Properties predicted by machine learning for materials that may not exist (not calculations):

When the BaTiO₃/Pb₀.₅Ba₀.₅TiO₃ heterojunction grown on BaZrO₃(001) is calculated with an ML model of a dielectric-dependent hybrid + spin-orbit coupling (remark: this method failed a lab check), the VBM of BaTiO₃ relative to Ba₀.₅Pb₀.₅TiO₃ is -0.22 eV. We ran ML-r²SCAN on Ga₄ScY₃Fr₃C₉ (P3m1) and found that its shear modulus G is 34.3 GPa. When a neutral N vacancy in Fe2SiN3 (Cmc21) (N-rich) is calculated with ML-r²SCAN, the ΔEf is 2.36 eV. We ran ML-r²SCAN on a Cr₃Mn gate electrode on amorphous SiO₂ (remark: a learned potential made the glass) and found that its unrelaxed Wad is 1.68 J/m².